Machine-learning estimates, not calculations

2H-AlN, Be on Al's site next to interstitial N by ML-predicted HSE06 => charge-conserving binding energy for Be_Al(-1) + N_i(-1) → Be_Al–N_i(-2) 0.04 eV
polar orthorhombic HfO2, Al on Hf's site next to Mo on Hf's site by surrogate HSE06 => binding energy for Al_Hf(-1) + Mo_Hf(-4) → Al_Hf–Mo_Hf(-5) -0.25 eV
2H-MoS2 (P63/mmc), nearest-neighbour configuration of B occupying one Mo site and one Cr atom in an interstitial position by surrogate HSE06 => neutral binding energy 3.79 eV
cubic Y2O3, 1NN complex of the Ga-on-O substitution with Ge on the Y sublattice by surrogate HSE06 => charge-conserving binding energy for Ga_O(-1) + Ge_Y(-2) → Ga_O–Ge_Y(-3) 1.24 eV